Surrogate-model predictions

ML-r2SCAN+rVV10 predicts that Pmc2_1 AlGaN2(100) [wurtzite (11-20)] with a Pm-3m YMg(110) overlayer (remark: this method failed a lab check: work of separation) has a W_sep of 2.5 J/m^2.